A machine-learned model estimated all of the following values to approximate the stated functional; they are not calculations or measurements. Some random noise has been added.

The estimated DFT (r2SCAN) prediction for the bulk-to-interface segregation energy of the Ti interstitial located at the Si(100)/Al0.6Nd0.4O1.5 boundary (remark: an idealized interface; a learned potential made the glass) is about -1.7 eV.
Our estimated hybrid DFT (HSE06) estimate of the incremental binding energy (separate cluster and interstitial minus the combined complex, all neutral) for the defect in diamond cubic Si (Fd-3m) made by adding an extra Ni atom between lattice sites to a dopant-vacancy complex of composition Ga3V is 2.09 eV.
Within the estimated hybrid DFT (HSE06) approximation, the binding energy (energy released on pairing) for neutral pair from neutral constituents for a pair made of zirconium replacing copper and a vanadium interstitial in cuprite Cu2O takes the value 1.49 eV.
Within the estimated DFT (r2SCAN) approximation, the segregation energy (negative when the best interface site is more stable than a site inside the semiconductor) for the Ti2AlN (MAX phase)/Si(110) interface with the Li interstitial (remark: an idealized interface) takes the value -0.4 eV.
